tetragonal AsCuGa2Te2 (I-4m2, #119), Si(Ga) defect, in the growth that favours it most / ML-r²SCAN+rVV10 with HSE06 band edges (remark: further charges may be stable) / ΔH_f (E_F = E_VBM + E_g/2): 0.80 eV